Estimated by a model fitted to DFT

{"compound": "monoclinic ZrO2", "system": "Cl substituting for O next to Hf substituting for Zr", "method": "ML-HSE06", "remark": "shallow levels aren't counted", "energy of the +1/0 transition above the valence band top [eV]": 4.77}
{"compound": "diamond cubic Si", "space_group": "Fd-3m", "system": "first-neighbour pair formed by As at a site normally held by Si and Co at an interstitial site", "method": "estimated HSE06", "remark": "shallow levels aren't counted", "energy of the +2/+1 transition above the valence band top [eV]": 0.66}
{"compound": "4H-SiC", "system": "Te atom occupying a Si site beside P substituting for Si", "method": "surrogate HSE06", "remark": "shallow levels aren't counted", "0/-1 ionization level above the VBM [eV]": 3.12}
{"compound": "zircon-type ZrSiO4", "system": "extra, interstitial Cr atom beside Mg on the Zr site", "method": "estimated HSE06", "remark": "shallow levels aren't counted", "+2/+1 charge-state transition energy above the VBM [eV]": 0.23}
{"compound": "B3 AlAs", "system": "C on Al's site next to interstitial Co", "method": "ML-predicted HSE06", "remark": "shallow levels aren't counted", "E(0/-1) − E_VBM [eV]": 2.02}
{"compound": "bulk 2H-WS2", "system": "nearest-neighbor pair of Sr substituting for W and P on the S site", "method": "estimated HSE06", "remark": "shallow levels aren't counted", "(-1/-2) level measured from the valence band maximum [eV]": 1.17}
{"compound": "α-quartz SiO2", "system": "Lu-on-Si substitution and the Sn-on-Si substitution side by side", "method": "ML-HSE06", "remark": "shallow levels aren't counted", "(+1/0) level measured from the valence band maximum [eV]": 0.92}
{"compound": "zinc-blende InP", "space_group": "F-43m", "system": "nearest-neighbour pair of a vacancy left by a missing P atom and the Sr-on-In substitution", "method": "ML-HSE06", "remark": "shallow levels aren't counted", "+2/0 thermodynamic level (from VBM) [eV]": 0.48}
{"compound": "zinc-blende ZnS", "space_group": "F-43m", "system": "Al on Zn's site next to interstitial C", "method": "ML-predicted HSE06", "remark": "shallow levels aren't counted", "transition level above valence band (+3/+2) [eV]": 0.32}
{"compound": "bulk hexagonal BN", "system": "nearest-neighbour configuration of Na at an interstitial site and the B monovacancy", "method": "ML-predicted HSE06", "remark": "shallow levels aren't counted", "thermodynamic charge transition level (0/-1) from the valence band [eV]": 1.59}
{"compound": "wurtzite GaN", "system": "N_i defect next to a single I atom replacing N", "method": "estimated HSE06", "remark": "shallow levels aren't counted", "transition level above valence band (+2/+1) [eV]": 0.61}
{"compound": "rock-salt MgO", "system": "B substituting for Mg and substitutional Ni on the Mg site on neighbouring sites", "method": "ML-estimated HSE06", "remark": "shallow levels aren't counted", "transition level above valence band (+1/0) [eV]": 4.63}
{"compound": "theta-Al2O3", "space_group": "C2/m", "system": "Ca_Al-Co_i complex", "method": "estimated HSE06", "remark": "shallow levels aren't counted", "-1/-2 level, VBM-referenced [eV]": 6.52}
{"compound": "Si2N2O", "space_group": "Cmc21", "system": "Cl_N-V_N pair", "method": "surrogate HSE06", "remark": "shallow levels aren't counted", "ε(-1/-2) above the valence band maximum [eV]": 6.08}
{"compound": "HfZrO4", "space_group": "Pc", "system": "Ge substituting for Hf as a nearest neighbour of an extra O atom between lattice sites, an ordered alloy", "method": "ML-estimated HSE06", "remark": "shallow levels aren't counted", "ε(0/-2) above the valence band maximum [eV]": 2.32}
{"compound": "diamond (C)", "system": "Ge-on-C substitution directly beside the Co_i defect", "method": "surrogate HSE06", "remark": "shallow levels aren't counted", "transition level above valence band (+1/0) [eV]": 3.74}
{"compound": "zinc-blende GaAs", "system": "In_Ga-Nb_Ga pair", "method": "estimated HSE06", "remark": "shallow levels aren't counted", "+2/+1 thermodynamic level (from VBM) [eV]": 0.4}
{"compound": "o-HfO2", "space_group": "Pca21", "system": "V_Hf vacancy next to a V_Hf vacancy", "method": "ML-predicted HSE06", "remark": "shallow levels aren't counted", "-1/-2 level, VBM-referenced [eV]": 1.69}
{"compound": "wurtzite AlN", "space_group": "P63mc", "system": "vacancy on the aluminum site beside barium in place of one aluminum atom", "method": "estimated HSE06", "remark": "shallow levels aren't counted", "ε(+2/+1) − E_V [eV]": 0.87}
{"compound": "bixbyite In2O3", "system": "Sr occupying one In site and substitutional La on the In site on neighbouring sites", "method": "ML-estimated HSE06", "remark": "shallow levels aren't counted", "transition level above valence band (+1/0) [eV]": 0.48}
{"compound": "rutile GeO2", "system": "O vacancy and Mn at a site normally held by Ge side by side", "method": "ML-estimated HSE06", "remark": "shallow levels aren't counted", "transition level above valence band (+2/+1) [eV]": 1.31}
{"compound": "rutile SnO2", "space_group": "P42/mnm", "system": "Sb replacing a Sn atom paired with Sr at a Sn site", "method": "ML-HSE06", "remark": "shallow levels aren't counted", "energy of the +2/+1 transition above the valence band top [eV]": 0.03}
{"compound": "β-trisilicon tetranitride", "space_group": "P6_3/m", "system": "defect pair of vanadium at an interstitial site and Si-site Ge", "method": "ML-HSE", "remark": "shallow levels aren't counted", "transition level above valence band (-2/-3) [eV]": 5.75}
{"compound": "zinc-blende GaSb", "system": "Y_Ga substitutional defect as a nearest neighbour of an extra N atom between lattice sites", "method": "ML-HSE06", "remark": "shallow levels aren't counted", "thermodynamic charge transition level (+1/-1) from the valence band [eV]": 0.18}